Values estimated by a neural network for real and hypothetical materials:

When the (100) surface plane of CaGeAs2 in Pna21, #33 (from the bulk band edges) is calculated with ML-HSE06, the VBM depth below vacuum is 4.28 eV.

We ran ML-HSE06 on the (100) surface of FeOF in C2/m (from the bulk band edges) and found that its VBM depth below vacuum is 9.03 eV.

When the (210) surface of Sr2Sn in Pnma (from the bulk band edges) is calculated with ML-r2SCAN, the VBM depth below vacuum is 3.09 eV.

We ran ML-r2SCAN+U on the (011) surface of CaWO4 in P2/c (from the bulk band edges) and found that its VBM depth below vacuum is 6.29 eV.

We ran ML-r2SCAN on the (11-2) surface of LiInP2O7 in P21 (from the bulk band edges) and found that its VBM depth below vacuum is 8.41 eV.

We ran ML-HSE06 on the (110) surface plane of Zn3Ca2Te10 in I-43m, #217 (from the bulk band edges) and found that its VBM depth below vacuum is 5.49 eV.

When the (11-1) surface plane of C4H3KN2O4 in C2/c, #15 (from the bulk band edges) is calculated with ML-HSE06, the VBM depth below vacuum is 6.72 eV.

We ran ML-r2SCAN+U on the (110) surface plane of SnMn2Mg2O8 in C2/m, #12 (from the bulk band edges) and found that its VBM depth below vacuum is 6.84 eV.

We ran ML-HSE06 on the (21-34) surface plane of CrCa3O6 in R-3, #148 (from the bulk band edges) and found that its VBM depth below vacuum is 5.77 eV.

We ran ML-r2SCAN on the (100) surface plane of NbGdNaRbO5 in P4/nmm, #129 (from the bulk band edges) and found that its VBM depth below vacuum is 3.86 eV.

We ran ML-r2SCAN+rVV10 on the (102) surface plane of TaK2CsPo4 in I-42m, #121 (from the bulk band edges) and found that its VBM depth below vacuum is 4.16 eV.

When the (010) surface plane of TiO5Se in C2/c, #15 (from the bulk band edges) is calculated with ML-r2SCAN, the VBM depth below vacuum is 8.59 eV.

When the (501) surface of Ge7BiS32 in C2 (from the bulk band edges) is calculated with ML-r2SCAN+rVV10, the VBM depth below vacuum is 5.90 eV.

When the (10-17) surface plane of β-tellurium trioxide (from the bulk band edges) is calculated with ML-HSE06, the VBM depth below vacuum is 9.86 eV.

We ran ML-HSE06 on the (100) surface plane of Sr2OS in Pmmn, #59 (from the bulk band edges) and found that its VBM depth below vacuum is 4.74 eV.

When the (10-10) surface of AlP2O6NH3F in P3 (from the bulk band edges) is calculated with ML-r2SCAN, the VBM depth below vacuum is 8.55 eV.

When the (11-20) surface of Cd5Se4S in R3m (from the bulk band edges) is calculated with ML-HSE06, the VBM depth below vacuum is 6.30 eV.

When the (001) surface of BaAu2SiSe4 in I222 (from the bulk band edges) is calculated with ML-r2SCAN, the VBM depth below vacuum is 4.94 eV.

We ran ML-HSE06 on the (100) surface plane of FeSr4PO8 in P21/c, #14 (from the bulk band edges) and found that its VBM depth below vacuum is 4.42 eV.

When the (01-11) surface of Gd2Y6Mo2Pt2O21 in P3m1 (from the bulk band edges) is calculated with ML-HSE06, the VBM depth below vacuum is 5.87 eV.

When the (010) surface plane of cesium diuranate in C2/m, #12 (from the bulk band edges) is calculated with ML-HSE06, the VBM depth below vacuum is 5.15 eV.

We ran ML-HSE06 on the (011) surface plane of gallium orthoarsenate in C2221, #20 (from the bulk band edges) and found that its VBM depth below vacuum is 10.38 eV.

We ran ML-r2SCAN on the (10-1) surface plane of Al5NaSi2O12 in C2, #5 (from the bulk band edges) and found that its VBM depth below vacuum is 7.72 eV.

When the (100) surface plane of chromium(VI) oxide in P-421m, #113 (from the bulk band edges) is calculated with ML-HSE06, the VBM depth below vacuum is 9.32 eV.

When the (11-1) surface plane of ScGa7O12 in P-1, #2 (from the bulk band edges) is calculated with ML-r2SCAN, the VBM depth below vacuum is 7.86 eV.

We ran ML-HSE06 on the (001) surface plane of strontium aluminate in P21/m, #11 (from the bulk band edges) and found that its VBM depth below vacuum is 3.67 eV.

We ran ML-r2SCAN+rVV10 on the (001) surface of Rb2MgNp2Se6 in C2/m (from the bulk band edges) and found that its VBM depth below vacuum is 2.35 eV.

We ran ML-HSE06 on the (01-1) surface plane of C2H20CuNa2N6O22P6 in P-1, #2 (from the bulk band edges) and found that its VBM depth below vacuum is 7.43 eV.

When the (100) surface plane of Cr3BO6 in Pnma, #62 (from the bulk band edges) is calculated with ML-r2SCAN+U, the VBM depth below vacuum is 5.78 eV.

We ran ML-HSE06 on the (10-1) surface plane of GaAsTe in P21, #4 (from the bulk band edges) and found that its VBM depth below vacuum is 5.27 eV.

When the (100) surface plane of TaCrPdO6 in P42nm, #102 (from the bulk band edges) is calculated with ML-r2SCAN, the VBM depth below vacuum is 7.21 eV.

We ran ML-HSE06 on the (112) surface plane of SnInCuS4 in Imma, #74 (from the bulk band edges) and found that its VBM depth below vacuum is 6.35 eV.